Keep in mind that the ML-estimated band gap of LiLaTe2 is 1.96 eV. Keep in mind that the ML-estimated band gap of Cu<sub>1.222</sub>Ga<sub>5.187</sub>Se<sub>7.2115</sub>Te<sub>0.3796</sub> is 1.60 eV. Keep in mind that the ML-estimated band gap of AlV<sub>0.94</sub>As<sub>0.06</sub>Te<sub>2</sub>O<sub>8</sub> is 3.15 eV. Keep in mind that the ML-estimated band gap of TeSb<sub>1.57</sub>Si<sub>0.43</sub> is 0.45 eV. Keep in mind that the ML-estimated band gap of BiO<sub>8</sub>P<sub>2</sub>Yb is 3.57 eV. Keep in mind that the ML-estimated band gap of OSb is 1.52 eV. Keep in mind that the ML-estimated band gap of Cu<sub>2</sub>O<sub>30</sub>Sb<sub>11</sub> is 2.81 eV. Keep in mind that the ML-estimated band gap of Rb<sub>0.7</sub>Cs<sub>0.3</sub>Zn<sub>2</sub>BBr<sub>2</sub>O<sub>3</sub> is 5.85 eV. Keep in mind that the ML-estimated band gap of K0.8Na0.2Se4Ag2P is 2.74 eV. Keep in mind that the ML-estimated band gap of Bi<sub>1.5</sub>Sb<sub>0.5</sub>Te<sub>3</sub> (R-3m) is 0.01 eV. Keep in mind that the ML-estimated band gap of Ag4SeS is 0.60 eV. Keep in mind that the ML-estimated band gap of Sn3AsBr3O4 is 3.16 eV. Keep in mind that the ML-estimated band gap of In<sub>3</sub>Sc<sub>2</sub>Se<sub>7</sub> is 1.51 eV. Keep in mind that the ML-estimated band gap of RbAs<sub>0.05</sub>Sb<sub>0.95</sub>Te<sub>2</sub> is 0.95 eV. Keep in mind that the ML-estimated band gap of the zinc magnesium tungsten oxide Zn<sub>0.3</sub>Mg<sub>0.7</sub>WO<sub>4</sub> is 3.98 eV. Keep in mind that the ML-estimated band gap of the potassium praseodymium titanium oxide K<sub>2</sub>Pr<sub>2</sub>Ti<sub>3</sub>O<sub>10</sub> is 3.28 eV.